Estimates, from a fitted model

Columns: ML-estimated volume per atom [Å³]; ML-estimated highest phonon frequency [wavenumbers]; ML-estimated total thermal conductivity [W/(m K)]; ML-estimated polycrystalline bulk modulus [GPa]
Rb$_{2}$TaP$_{2}$O$_{8}$: 16.11, 1178, 1.64, 38
TbFO: 13.45, 495, 5.00, 140
FeH8Br2O4: 11.51, 3065, 1.45, 24
CuTe$_{3}$: 27.5, 178, 6.6, 37
NdTi13: 18.51, 275, 8.4, 90
LiRhC$_{4}$S$_{4}$: 21.3, 1529, 4.00, 26
Gd$_{2.98}$Nd$_{0.02}$Sc$_{1.994}$Cr$_{0.006}$Ga$_{3}$O$_{12}$: 12.67, 742, 3.71, 160
Ba$_{2}$MgSiO$_{6}$: 13.78, 882, 2.76, 110
La8BS6N5: 21.0, 764, 1.86, 80
CuHg$_{2}$Ag$_{2}$O$_{4}$: 15.02, 656, 1.50, 60
HfB$_{2}$Al$_{2}$: 12.03, 749, 51, 170
Re$_{2}$H$_{18}$Ge$_{6}$O$_{3}$ [P$\bar{1}$]: 12.13, 2329, 2.27, 15
Mg$_{4}$Ni$_{7}$Ge$_{6}$: 14.27, 320, 27.1, 110
CsGaS$_{2}$O$_{6}$: 16.42, 1087, 1.82, 28
ZrAs$_{2}$H$_{18}$C$_{6}$Cl$_{4}$: 12.40, 3027, 1.58, 10
KCrBrO3: 20.0, 927, 1.47, 18